Rough figures, taken from calculations and perturbed at random.

The short answer is that the approximate r²SCAN lowest calculated energy vs. the NN pair (charge 0, separation 4.94 Å) for a substitutional F impurity at the O site paired with a substitutional N impurity at the O site in alpha-SnO is 0.25 eV.
At the approximate r²SCAN level, the lowest calculated energy vs. the NN pair (charge -2, separation 3.56 Å) for Al on C's site next to B on C's site in C (Fd-3m) is -2.4 eV.
Using approximate r²SCAN, we find that the lowest calculated energy vs. the NN pair (charge +1, separation 4.95 Å) for a substitutional F impurity at the O site paired with a substitutional Mg impurity at the Zn site in InGaZnO$_4$ (P2/m, ordered alloy phase) is 0.1 eV.
For Mg on Sc's site next to a vacancy of O in cubic Sc2O3 (Ia-3), the lowest calculated energy vs. the NN pair (charge +1, separation 4.8 Å) expected from approximate r²SCAN is about 0.7 eV.
The entry for substitutional As paired with substitutional N in C (Fd$\bar{3}$m) records the approximate r²SCAN lowest calculated energy vs. the NN pair (charge +2, separation 3.56 Å) as about 0.1 eV.
With the approximate r²SCAN functional, the lowest calculated energy vs. the NN pair (charge +1, separation 4.33 Å) for a substitutional Zn impurity at the Al site paired with an O vacancy in alpha-Al$_2$O$_3$ (R$\bar{3}$c) works out to about 0.7 eV.
The lowest calculated energy vs. the NN pair (charge -4, separation 4.92 Å) for a substitutional C impurity at the O site paired with a substitutional Mg impurity at the Hf site in monoclinic HfO$_2$, according to approximate r²SCAN, is -1.0 eV.
Note that the approximate r²SCAN lowest calculated energy vs. the NN pair (charge 0, separation 4.28 Å) for a substitutional Ba impurity at the Hf site paired with an O vacancy in monoclinic HfO$_2$ (P2$_1$/c) is about 2.39 eV.
